These calculated values have been blurred a little, so none is exact.

In approximate DFT-r2SCAN, the migration barrier (in all three dimensions) associated with diffusion of interstitial hafnium in rock salt MgO (+4 charge state) (remark: 1 of the search's elastic bands or relaxations gave no result, which could hide a lower path; r2SCAN's barrier changed by +1.18 eV from the smaller supercell to the larger, so it may not be converged in the cell's size; In r2SCAN another form that isn't compact lies up to 0.4 eV below the one that the barrier counts from) is 3.63 eV.
Modelling V$_\text{In}$-mediated La$_\text{In}$ diffusion in bixbyite In$_2$O$_3$ (-3 charge state) with approximate DFT-HSE06, one finds that the migration barrier (in all three dimensions) is 2.6 eV.
This section concerns In migration by the interstitial mechanism in WS2 (P63/mmc, bulk 2H, charge +1) (remark: r2SCAN's barrier changed by -0.28 eV from the smaller supercell to the larger, so it may not be converged in the cell's size), whose migration barrier (within the (0 0 1) plane) in approximate DFT-r2SCAN is 1.14 eV.
For diffusion of interstitial helium in ordered crystalline InGaZnO$_4$ (neutral), approximate DFT-r2SCAN gives the migration barrier (along [0 1 0]) as about 0.94 eV.
In the case of diffusion of interstitial zinc in fluorite-type CaF$_2$ (+2 charge state), the migration barrier (in all three dimensions) from approximate DFT-HSE06 is about 1.89 eV.
Approximate DFT-r2SCAN migration barrier (in all three dimensions) for diffusion of interstitial aluminum in zinc blende GaSb (+1 charge state): 1.9 eV.
